orthorhombic SnSrO₃ (Pnma), substitutional Te on the Sr site
functional: ML-HSE06
remark: further charges may be stable
charge-state transition level (1+/0) referenced to the VBM: 3.00 eV

monoclinic SnCdAg₂S₄ (Pc), substitutional Yb on the Cd site
functional: ML-r²SCAN+rVV10 with HSE06 band edges
remark: further charges may be stable
charge-state transition level (1+/0) referenced to the VBM: 0.82 eV

orthorhombic NbMg₂LaN₄ (Pmn2₁), substitutional As on the N site
functional: ML-r²SCAN with HSE06 band edges
remark: further charges may be stable
charge-state transition level (1+/0) referenced to the VBM: 0.85 eV

trigonal CaBr₂·6H₂O (P321), substitutional Te on the Br site
functional: ML-HSE06
remark: further charges may be stable
charge-state transition level (1+/0) referenced to the VBM: 1.88 eV

monoclinic Pt₂BaP₃ (P2₁/c), substitutional S on the P site
functional: ML-DD-RSH-CAM
remark: further charges may be stable
charge-state transition level (1+/0) referenced to the VBM: 0.39 eV

trigonal Al₂CaC₂ (P3̄m1), C self-interstitial
functional: ML-r²SCAN with HSE06 band edges
remark: further charges may be stable
charge-state transition level (1+/0) referenced to the VBM: 0.83 eV

rhombohedral BaC₂O₂N₂ (R3c), N-on-O antisite
functional: ML-HSE06
remark: further charges may be stable
charge-state transition level (1+/0) referenced to the VBM: 0.62 eV

tetragonal ordered BeSn₀.₅Ge₀.₅As₂ (I4̄), substitutional Al on the Be site
functional: ML-HSE06
remark: further charges may be stable
charge-state transition level (1+/0) referenced to the VBM: 1.18 eV